In place of calculations or measurements, all entries below give a machine-learned model's estimate of what the named method would yield. Some random noise has been added.

With surrogate r2SCAN, the interface segregation energy (lowest-energy interface site minus semiconductor bulk site) for an interface between TiIr and Si(001) containing a single Cr interstitial (remark: an idealized interface) is -2.0 eV.
With exchange and correlation described by surrogate r2SCAN, the energy of segregation (dopant at the optimal interface site minus dopant in the semiconductor) for an extra Pd atom between lattice sites located at the Si(111)/Zr2Si boundary (remark: an idealized interface) is -1.9 eV.
For N at an interstitial site at the interface of Zr2Si on Ge(111) (remark: an idealized interface), surrogate r2SCAN gives the energy of segregation (dopant at the optimal interface site minus dopant in the semiconductor) as -4.1 eV.
In surrogate r2SCAN, the segregation energy (minimum dopant energy over interface sites minus its energy within the semiconductor) associated with the LaCu2 (relaxed from COD 1524225)/Si(001) interface with interstitial B (remark: an idealized interface) is -3.98 eV.
The segregation energy (energy change on moving the dopant from inside the semiconductor to its most stable interface site) for the B_i defect at the junction of Tl (hcp) and SiGe(110) (remark: an idealized interface), according to surrogate r2SCAN, is -2.1 eV.
If you need the dopant segregation energy for Mg on the Si sublattice at the Si(111) face beneath a layer of Sc5Si3 (remark: an idealized interface), surrogate r2SCAN gives -1.6 eV.
The surrogate r2SCAN value of the minimum segregation energy (interface minus semiconductor interior, at the most favourable site) for As occupying one Si site at an interface site in the VN/Si(111) stack (remark: an idealized interface) is about -0.7 eV.
If surrogate r2SCAN is used for an interstitial Sc atom placed at the LaGe-on-Ge(001) interface (remark: an idealized interface), the resulting interfacial segregation energy (energy at the preferred interface site, taking the semiconductor interior as zero) is about -1.0 eV.
For a single Zn interstitial at the buried interface of TaNi3-covered Si(001) (remark: an idealized interface), we find the surrogate r2SCAN segregation energy per dopant atom to be about -2.3 eV.
Surrogate r2SCAN | Zn on a host lattice site at the buried interface of YGa2-covered Si(111) (remark: an idealized interface) | interface segregation energy (lowest-energy interface site minus semiconductor bulk site) | -2.2 eV
In this work, the solute segregation energy (energy with the dopant at its preferred interface site less that with it in the semiconductor) for the O interstitial at the interface that Si(111) forms with Sc5Si3 (Mn5Si3 type) (remark: an idealized interface) at the surrogate r2SCAN level is -0.60 eV.
Using surrogate r2SCAN, we find that the energy of segregation (dopant at the optimal interface site minus dopant in the semiconductor) for a single Te atom replacing Si where Au3Zn (relaxed from COD 1510522) meets Si(111) (remark: an idealized interface) is -1.6 eV.
Note on substitutional S at the interface of Si(001) with an overlayer of Zr6FeAl2 (remark: an idealized interface): segregation energy per atom (most stable interface position minus a position inside the semiconductor) with surrogate r2SCAN is -3.96 eV.
For reference, the surrogate r2SCAN segregation energy (minimum dopant energy over interface sites minus its energy within the semiconductor) for an interface between HfN (rock salt) and Si(110) containing interstitial Li (remark: an idealized interface) is -0.7 eV.
Surrogate r2SCAN | the N_i defect where BaSi (relaxed from COD 2311051) meets Ge(111) (remark: an idealized interface) | interface segregation energy | about -2.9 eV
